Rough figures, taken from calculations and perturbed at random.

Result for Co interstitial migration in trigonal La2O3 (P-3m1, #164, hexagonal, q=+1, unpaired electrons: 2), approximate r2SCAN level, Em (3D, upper bound): about 1.57 eV.
The short answer is that the approximate r2SCAN upper bound on the migration barrier in the (0 1 0) plane for Ti interstitial migration in orthorhombic HfO2 (Pca2_1, #29, polar orthorhombic, q=+4) is about 3.33 eV.
For K interstitial migration in hexagonal BeO (P6_3mc, #186, wurtzite, q=+1), approximate r2SCAN gives the Em (3D, upper bound) as 1.2 eV.
Method: approximate r2SCAN; property: upper bound on the migration barrier in the (0 1 0) plane; structure: Br interstitial migration in orthorhombic HfO2 (Pca2_1, #29, polar orthorhombic, q=+1); value: about 1.43 eV.
If you need the Em (3D, upper bound) for Pd migration by the interstitial mechanism in HfO2 (P21/c, monoclinic, charge 0), approximate r2SCAN gives about 3.02 eV.
The approximate r2SCAN data give the Em (3D, upper bound) for Na migration by the interstitial mechanism in Y3Al5O12 (Ia-3d, garnet, charge +1) as 1.0 eV.
Approximate r2SCAN | diffusion of the Li(Be)-V(Be) complex in hexagonal BeO (P6_3mc, #186, wurtzite, q=-3) (remark: The guest and the vacancy have formal charges of one sign, so they may repel, and be kept together only by the definition) | Em (3D, upper bound) | 2.03 eV
System: Na migration by the interstitial mechanism in YF3 (Pnma, orthorhombic, charge +1); functional: approximate r2SCAN; Em (3D, upper bound): about 1.4 eV.
The approximate r2SCAN upper bound on the migration barrier in the (0 1 0) plane for H migration by the interstitial mechanism in HfO2 (Pca21, polar orthorhombic, charge +1) is 0.7 eV.
Using approximate r2SCAN, we find that the Em (3D, upper bound) for Ca migration by the interstitial mechanism in BeO (P63mc, wurtzite, charge +2) (remark: r2SCAN's barrier changed by +0.30 eV from the smaller supercell to the larger, so it may not be converged in the cell's size) is 2.2 eV.
Our approximate r2SCAN estimate of the Em (3D, upper bound) for diffusion of the Ga(Zr)-V(Zr) complex in monoclinic ZrO2 (P2_1/c, #14, monoclinic, q=-5) (remark: The guest and the vacancy have formal charges of one sign, so they may repel, and be kept together only by the definition) is 3.07 eV.
If you need the Em (3D, upper bound) for diffusion of the Ga(Zr)-V(Zr) complex in monoclinic ZrO2 (P2_1/c, #14, monoclinic, q=-5) (remark: The guest and the vacancy have formal charges of one sign, so they may repel, and be kept together only by the definition), approximate r2SCAN gives 2.5 eV.
Note on La interstitial migration in monoclinic HfZrO4 (Pc, #7, ordered ferroelectric, q=+3) (remark: r2SCAN's barrier changed by -0.43 eV from the smaller supercell to the larger, so it may not be converged in the cell's size; In r2SCAN a form with the displaced host atom further from the guest, or the host further rearranged, lies up to 0.4 eV below the lowest compact form; The r2SCAN search in 96 sites also met a path whose top is at only about 2.9 eV; The lowest form's or the saddle's largest moves, in the smaller cell and then in HSE06, add up to over 0.8 Å, so HSE06's value is less sure): Em (3D, upper bound) with approximate r2SCAN is about 4.60 eV.
For reference, the approximate r2SCAN Em (3D, upper bound) for Cr interstitial migration in trigonal GeO2 (P3_121, #152, α-quartz, q=+3, unpaired electrons: 3) is about 1.75 eV.
